Machine-learning estimates, not calculations

Q: What does ML-r2SCAN+rVV10 give for P212121 GeF2(100) on Pna21 MgSiN2(010)?
A: The work of separation is 1.36 J/m².

Task: estimate the ML-r2SCAN+rVV10 result for Cr(110) on TeO2(101) (paratellurite structure) (remark: this method failed a lab check: a work of adhesion's change between two substrates).
Answer: work of separation 3.49 J/m²

Q: What does ML-r2SCAN+rVV10 give for the tetragonal Pt3Ge(101)/rhombohedral ZnPtF6(01-12) interface (remark: this method failed a lab check: work of separation)?
A: The work of separation is 0.78 J/m².

Task: estimate the ML-r2SCAN+rVV10 result for Ca(001) on NaCl(001) (rock salt structure) (remark: this method failed a lab check: a work of adhesion's change between two substrates).
Answer: work of separation 0.23 J/m²

Q: What does ML-r2SCAN+rVV10 give for the α-Pt2Si(100)/tetragonal zirconium trialuminide (101) interface?
A: The work of separation is 3.45 J/m².

Task: estimate the ML-r2SCAN+rVV10 result for the cubic calcium(111)/cubic TiRu(111) interface.
Answer: work of separation 2.72 J/m²

Q: What does ML-r2SCAN+rVV10 give for the cubic boron phosphide (111)A/cubic gallium nitride (111)A interface?
A: The work of separation is 4.25 J/m².

Q: What does ML-r2SCAN+rVV10 give for Sr(001) on ZnWO4(010) (wolframite structure) (remark: this method failed a lab check: a work of adhesion's change between two substrates)?
A: The work of separation is 1.36 J/m².

Task: estimate the ML-r2SCAN+rVV10 result for the cubic potassium magnesium fluoride (110)/orthorhombic bismuth metasilicate (110) interface.
Answer: work of separation 0.67 J/m²

Task: estimate the ML-r2SCAN+rVV10 result for the tetragonal potassium uranate (001)/orthorhombic ruthenium diantimonide (010) interface.
Answer: work of separation 0.33 J/m²

Task: estimate the ML-r2SCAN+rVV10 result for the cubic ScPd3(111)/hexagonal tungsten mononitride (10-10) interface.
Answer: work of separation 2.19 J/m²

Q: What does ML-r2SCAN+rVV10 give for the rhombohedral HgIn(01-12)/tetragonal thulium oxyiodide (001) interface (remark: this method failed a lab check: work of separation)?
A: The work of separation is 0.37 J/m².